Values estimated by a neural network for known or invented materials (not first-principles results).

| compound | space group | system | theory | remark | result |
|---|---|---|---|---|---|
| (011̄8) Al₂As₂CaO₇ surface | R3̄c, #167 | - | ML-DFT-r2SCAN | - | surface energy 0.91 J/m2 |
| SmRu2Si2 | P4/nmm | - | ML-r2SCAN+D4 | - | shear modulus G 62 GPa |
| β-In0.25Ga1.75O3/β-Al1.5Ga0.5O3 on β-Al2O3(−201) | - | - | an ML model of a dielectric-dependent hybrid+SOC | this method failed a lab check | valence band discontinuity ΔE_v (positive if higher in β-In₀.₂₅Ga₁.₇₅O₃) 0.63 eV |
| Au₃Ag/ZrO₂, with 4.5 O/nm² at the interface | - | - | ML-DFT-r2SCAN | a learned potential made the glass | unrelaxed W_ad 2.76 J/m2 |
| In(101) (I4/mmm) deposited on Cu(110) (Fm3̄m) | - | - | ML-r2SCAN+rVV10 | this method failed a lab check | work of separation 2.32 J/m2 |
| Cd₃Hg₃Mg₂S₄Se₄ | R3̄m, #166 | Va_Hg migration, ion charge: 1, path: the easiest | ML-HSE06 on a learned potential's paths | - | activation energy for migration 0.77 eV |
| BF₉Ir₂Pt₃Sr₃ | P6̄m2, #187 | - | ML-DFT-r2SCAN | - | B_0 95 GPa |
| Ca₂Mg₆P₆Sn | R3̄, #148 | Va_Sn migration, ion charge: 2, path: the easiest | ML-r2SCAN on a learned potential's paths | - | activation energy for migration 1.80 eV |
| Hg₀.₆₂₅Zn₀.₃₇₅S/Zn₀.₁₈₇₅Mg₀.₈₁₂₅S₀.₅₆₂₅Se₀.₄₃₇₅, strained to Zn₀.₃₁₂₅Mg₀.₆₈₇₅Se (001) | - | - | ML-HSE06+SOC | this method failed a lab check | valence band discontinuity ΔE_v (positive if higher in Hg₀.₆₂₅Zn₀.₃₇₅S) 0.75 eV |
| MnRbSe₃Zr | Cmcm, #63 | - | ML-r2SCAN+rVV10 | - | E_f -1.36 eV atom⁻¹ |
| Mo3Ni3C | Fd-3m | (111) surface | ML-RPBE | - | adsorption energy of CH₃ calculated with the RPBE functional 0.23 eV |
| CuGaS₂(110) (I4̄2d) covered by Ca₃BiN(100) (Pm3̄m) | - | - | ML-r2SCAN+rVV10 with HSE06 band edges | - | valence band discontinuity ΔE_v (positive if higher in Ca₃BiN) 1.53 eV |
| Pt(100) contact to monolayer BiOI | - | - | ML-r2SCAN+rVV10 | - | work per unit area to rigidly separate the interface 0.97 J/m2 |
| (110) ordered Ba₀.₅Sr₁.₅Si surface | Pmc2₁, #26 | from the bulk band edges | ML-DFT-HSE06 | - | IP 2.42 eV |
| Sc₃Si | P6₃/mmc, #194 | - | ML-DFT-r2SCAN | - | E_f -0.46 eV atom⁻¹ |
| Ta₂Co in contact with ZnO(0001) | - | - | ML-DFT-r2SCAN | - | interface energy E_int -1.97 J/m2 |
| Nb₄Zn₃ | P6/mmm, #191 | - | ML-DFT-r2SCAN | - | shear modulus G 92 GPa |
| Au₆Ga₃Nb₂Ta | P4mm, #99 | - | ML-DFT-r2SCAN | - | shear modulus G 46.4 GPa |
| KOPdS₂V | Imma, #74 | - | ML-DFT-HSE06 | - | predicted bandgap energy 0.29 eV |
| Pd8InTe2 | C2/m | - | ML-r2SCAN, quasi-harmonic to first order | - | average linear CTE at 300 K (r2SCAN) 15.7 ppm/°C |
| CuPdSi₂ | Pmma, #51 | one copper and one palladium atom with their lattice sites swapped, charge: 0 | ML-DFT-r2SCAN | - | energy cost of swapping two nearby atoms 0.08 eV |
| monolayer SnO on RuAl(110) | - | - | ML-r2SCAN+rVV10 | - | work per unit area to rigidly separate the interface 2.01 J/m2 |
| (211) Ba₄O₁₁Ti₂V₂ surface | P4₂/mmc, #131 | - | ML-DFT-r2SCAN | - | surface energy 1.12 J/m2 |
| amorphous Si₂₅.₅Al₆.₆La₂.₈O₆₅.₁ | - | - | ML-r2SCAN+rVV10 | a learned potential made the glass | Young's modulus of elasticity 71 GPa |
| Pb₃Ta/Al₂O₃, with 2 O/nm² at the interface | - | - | ML-DFT-r2SCAN | a learned potential made the glass | unrelaxed W_ad 1.05 J/m2 |
| (112̄2) Au₃BaZn₂ surface | P6/mmm, #191 | - | ML-RPBE | - | E_ads(S) from RPBE -1.25 eV |
| ordered BaSe₀.₈S₀.₂ | Imm2, #44 | - | ML-r2SCAN+rVV10 | - | shear modulus G 23.1 GPa |
| Ba₃Mo₂O₁₈Si₄ | P1̄, #2 | - | ML-r2SCAN+U | - | average electron effective mass 23.0 m0 |
| Zn₃Ir/ZrO₂ | - | - | ML-DFT-r2SCAN | a learned potential made the glass; this method failed a lab check | effective work function of the metal on the dielectric 3.86 eV |
| In0.9375Ga0.0625As0.5625P0.4375/Hg0.4375Cd0.5625Se on In0.4375Al0.5625As(001) | - | - | ML-HSE06+SOC | this method failed a lab check | valence band discontinuity ΔE_v (positive if higher in In₀.₉₃₇₅Ga₀.₀₆₂₅As₀.₅₆₂₅P₀.₄₃₇₅) 0.23 eV |
| SrGa₂Te₄(110) (Cccm) contacted by Pd(110) (Fm3̄m), coincidence cell 2 | - | - | ML-r2SCAN+rVV10 with HSE06 band edges | this method failed a lab check | electron Schottky barrier 0.26 eV |
| KO₃Se₂ | Cc, #9 | - | ML-DFT-r2SCAN | - | effective mass of holes 6.1 m0 |